Approximate values: calculated results with some random noise added.

The table lists the approximate r²SCAN E_rel (As site, GaAs interior, main interface site = 0) for interfacial As-site Bi in the Al0.5Ga0.5As/GaAs(001) heterostructure (areal density 1.56 × 10¹⁴ cm⁻²) as -0.1 eV.
Note on Mg on Ga's site next to interstitial H in zinc-blende GaAs (F-43m): metastable (1-/2-) defect level below the bottom of the conduction band with approximate HSE is 0.61 eV.
Next is C on Al's site next to interstitial H in alpha-Al2O3 (R-3c) (remark: C_Al–H_i(+2) may not be converged), where approximate r²SCAN puts the Eb for (C_{Al}-H_{i})²⁺ from C_{Al}¹⁺ + H_{i}¹⁺ (energy released on pairing) at about 1.28 eV.
Turning to an aluminum–oxygen divacancy in rhombohedral LaAlO3 (R-3c, no. 167) (remark: the host may rearrange around v_Al–v_O(+3); the host may rearrange around v_Al(+2); a lower state of v_Al(+2) may be missing), the approximate HSE Eb for EF at the VBM (energy released on pairing) amounts to 0.76 eV.
For a carbon-on-oxygen substitution paired with a magnesium-on-aluminum substitution in sapphire (Al2O3), the approximate HSE (1-/2-) defect level below the bottom of the conduction band is 3.4 eV.
Evaluating the (0/1-) defect level above the top of the valence band for Be on B's site next to a vacancy of N in BN (F-43m) with approximate r²SCAN gives about 4.19 eV.
[approximate PBE0] The (1+/0) defect level above the top of the valence band for F on O's site next to Hf on Al's site in α-Al2O3 (R-3c) is about 6.95 eV.
For the migration barrier for 3D percolation of migration of the silver interstitial in ZnTe (+1 charge state), approximate HSE yields about 0.24 eV.
